ML estimates (not simulated directly).

ML-r²SCAN run on diamond(111) covered by Zr finished: interface energy = 1.65 J/m²